Surrogate-model predictions

Crystal & Space group & System & Theory & E_bind for (Be_Al–La_Al)[-] from Be_Al[-] + La_Al[0] (positive = bound) [eV] \\
\hline
alpha-Al2O3 & R-3c & Be on Al's site next to La on Al's site & ML-estimated DFT-HSE06 & 0.38 \\